Estimates, from a fitted model

Columns: ML-estimated forbidden gap [eV]; ML-estimated shear modulus G [GPa]; ML-estimated high-frequency dielectric constant
HfTeO 1.2 33 8.0
Cr2Te2S5 0.9 24 11.2
NiN2C2O2 3.4 27 3.27
S2Se0.04Pt0.96 0.9 37 15.5
NaLuSeS 3.5 30 5.0
Zn0.66Cd0.34O 2.7 34 4.14
monoclinic Nb2Se12Ag3Ni (P2_1/c) 0.65 20 11.3
Si0.94Sn0.06 0.9 57 12.3
Cr0.4Ga0.6S 1.5 25 7.5
Rb0.9Cs1.1PtBr6 1.7 6.1 3.71
Cs6TaS5Cl (F-43m) 3.1 7.1 3.30
Sr2Bi2Te3S2 0.66 21 13.8
CsFe3SbP2Se9 1.3 13 7.2
K2MnGe2Se6 1.9 11 5.3
MoSeS3Pb2 1.1 19 11.4
NaB0.98Al0.02H4 (P42/nmc) 7.8 10 2.37
CuIn0.87Zn0.13Se2 1.1 22 8.0
Sr4ErNb2SbO13 3.8 71 4.13
Ba2ErSbTe5 1.1 19 9.5
BaBiO2Br 3.5 19 4.08
Ti0.99Bi0.01O2 3.2 100 6.2
SnS1.96O0.04 2.2 21 6.7
KAsSe1.7Te0.3 1.4 10 6.5
Ge3Ir2Se3 0.74 73 14.7